Machine-learning estimates, not calculations

1. tetragonal Sr4As2O(110)/cubic ZrO2(110): surrogate r²SCAN+rVV10 interfacial work of separation 0.76 J/m^2
2. Cmcm ZrSi2(001) on Fm-3m ZrO2(111): surrogate r²SCAN+rVV10 (remark: this method failed a lab check: work of separation) interfacial work of separation 1.2 J/m^2
3. rhombohedral PdCoO2(01-12)/orthorhombic In4Se3(010): surrogate r²SCAN+rVV10 (remark: this method failed a lab check: work of separation) interfacial work of separation 0.66 J/m^2
4. hexagonal BaAg5(10-10)/hexagonal V2AlC(10-10): surrogate r²SCAN+rVV10 interfacial work of separation 1.64 J/m^2
5. Fm-3m Ir(100) on Pm-3m YZn(100): surrogate r²SCAN+rVV10 interfacial work of separation 4.99 J/m^2
6. orthorhombic Ni2Ge(001)/orthorhombic FeP2(010): surrogate r²SCAN+rVV10 (remark: this method failed a lab check: work of separation) interfacial work of separation 3.38 J/m^2
7. Pm-3m PdCu3(110) on P6/mmm YGa2(11-20): surrogate r²SCAN+rVV10 interfacial work of separation 3.07 J/m^2
8. β-W(110)/bcc Li(110): surrogate r²SCAN+rVV10 interfacial work of separation 2.44 J/m^2
9. cubic GaP(100)/rhombohedral SrCN2(01-12): surrogate r²SCAN+rVV10 interfacial work of separation 0.85 J/m^2
10. hexagonal TaSi2(10-10)/orthorhombic BaPd(010): surrogate r²SCAN+rVV10 interfacial work of separation 1.85 J/m^2
11. F-43m ZnSe(110) on P21/m HfS3(001): surrogate r²SCAN+rVV10 interfacial work of separation 0.2 J/m^2
12. tetragonal Ni3P(110)/hexagonal VB2(10-12): surrogate r²SCAN+rVV10 interfacial work of separation 3.75 J/m^2